Within ML-r²SCAN, Zn4V5 [I4/mmm] is found to have a B0 of 122 GPa.

Na7ZnFe16Sn2As14 [I4/mmm] was studied in ML-r²SCAN, where its B0 equals 45.7 GPa.